At the ML-HSE06 on a learned potential's paths level, vacancy-mediated Be self-diffusion in Be2SrP2 (P-3m1, No. 164) (ion charge: 3, path: the easiest) shows a migration barrier Em of 1.41 eV.
According to ML-r²SCAN, B2C3N6 (R-3c, No. 167) has a high-frequency dielectric constant ε∞ (r2SCAN) of 3.03.
According to an ML model of a learned potential, non-crystalline Ge–Si–Te–Se (41 at.% Ge, 5 at.% Si, 29 at.% Te and 25 at.% Se) has a density of 4.85 g/cm³.
At the ML-r2SCAN+rVV10 level, the CoAl (110)/MoSi-ended Mo3Si (001) interface (remark: this method failed a lab check) shows an ideal work of separation (W_sep) of 3.79 J/m².
At the ML-r2SCAN+rVV10 level, non-crystalline silicon zinc oxide (Zn/(Si+Zn) = 0.26) (remark: a learned potential made the glass) shows a Young's modulus of elasticity of 61 GPa.
According to ML-r²SCAN, Nb2YB6 (P6/mmm, No. 191) has a plasma frequency ωp of 5.80 eV.
At the ML model of a dielectric-dependent hybrid + SOC level, the interface of KNbS3 with LaAlxSc1−xO3 (x = 0.25) (substrate: BaTiO3(001)) (remark: this method failed a lab check) shows a valence-band offset (first layer minus the second layer) of 0.04 eV.
At the ML-r2SCAN with HSE06 band edges level, Ag on Cu's site in Cu3PS4 (Pmn21) (remark: further charges may be stable) shows a (+/0) CTL above the VBM of 0.01 eV.
At the ML-r2SCAN+rVV10 level, Ba2Sc8In4AtN4 (Cmmm) shows an E_form of -1.23 eV/atom.
According to ML-r2SCAN+rVV10 with HSE06 band edges, the hexagonal Cr2AlC (0001)/tetragonal Ga2AsP (112) [zincblende (110)] contact (remark: this method failed a lab check) has an n-type SBH of 0.77 eV.
At the ML-r²SCAN level, NiY3Si3 (Imm2, No. 44) (remark: without LO-TO splitting) shows a top zone-centre optical mode of 366 cm⁻¹.
According to ML-DD-RSH-CAM, O vacancy in B20H14O2 (P-1) (remark: further charges may be stable) has a (+/0) CTL above the VBM of 2.17 eV.
According to ML-r²SCAN, the (001) surface of Pt2Ni (I4/mmm, No. 139) has an electron work function of 5.38 eV.
According to ML-r2SCAN+rVV10 with HSE06 band edges, Tl on Pb's site in PbS (Fm-3m) (in the growth that favours it most) (remark: further charges may be stable) has a defect formation energy E^f for a mid-gap Fermi level of -0.22 eV.
According to ML-HSE06, amorphous Al54Si46 oxide (remark: a learned potential made the glass) has an estimated electronic gap counting tail states of 5.65 eV.
At the ML-r2SCAN with HSE06 band edges level, a Mn atom occupying a Hf lattice site in HfSrN2 (R-3m, No. 166) (remark: further charges may be stable) shows a (0/-) CTL above the VBM of 0.98 eV.
At the ML-r2SCAN+rVV10 level, amorphous La56Zr44 oxide (remark: a learned potential made the glass) shows an E_form of -3.73 eV/atom.
According to ML-r²SCAN, a neutral N-site vacancy in Pt2Y4N (Fd-3m, No. 227) (nitrogen-rich environment) has an E_form of 3.81 eV.
According to ML-r²SCAN, ZnPd6Nb (P4/mmm, No. 123) has a bulk modulus of 189 GPa.
At the ML-r²SCAN level, Co10Ga10La10Sb2N3 (C2/m, No. 12) shows a rigidity modulus of 41.5 GPa.
According to ML-r2SCAN+rVV10, non-crystalline Ge–Te–Se (18 at.% Ge, 24 at.% Te and 58 at.% Se) (remark: a learned potential made the glass) has a density of 4.61 g/cm³.
At the ML-r2SCAN+rVV10 with HSE06 band edges level, single-layer BiOI contacted by Y (10-10) (remark: this method failed a lab check) shows an n-type SBH of -0.72 eV.
At the ML-r²SCAN level, non-crystalline Zr$_{0.41}$Hf$_{0.33}$La$_{0.26}$O$_{0.643}$N$_{0.818}$ (remark: a learned potential made the glass) shows a static dielectric constant of 27.1.
According to ML-r²SCAN, Ta11Mn6Pt3Au4N15 (P4/mmm) has a plasma frequency ωp of 3.26 eV.
At the ML-RPBE level, the (101) surface of Cu7Au4Pt (P-1) shows a surface energy σ of 0.93 J/m².
According to ML-r²SCAN, an YNi5/GaN (0001) Schottky junction has an interfacial energy γ of 1.17 J/m².
At the ML-r2SCAN+rVV10 level, the TiN (001)/SrMoO3 (110) interface (remark: this method failed a lab check) shows an ideal work of separation (W_sep) of 1.71 J/m².
According to ML-r2SCAN+rVV10 with HSE06 band edges, Ir(001) on AlPO4(10−12) (berlinite structure) has an n-type SBH of 3.45 eV.
According to ML-r2SCAN+rVV10, a-Al–C (63 at.% Al and 37 at.% C, mass density 2.449 g cm⁻³) (remark: a learned potential made the glass) has an E_form of 0.12 eV/atom.
At the ML-r²SCAN level, AgYBaS3 (C2/m, No. 12) (remark: without LO-TO splitting) shows a top zone-centre optical mode of 293 cm⁻¹.
At the ML-r2SCAN+U level, Mo4LaAcCa2O16 (P-42c, No. 112) shows a rigidity modulus of 34.9 GPa.
At the ML-r2SCAN+rVV10 level, non-crystalline tin indium gallium silicon oxide (In/(Sn+In+Ga+Si) = 0.31, Ga/(Sn+In+Ga+Si) = 0.23, Si/(Sn+In+Ga+Si) = 0.04) (remark: a learned potential made the glass) shows a density of 6.28 g/cm³.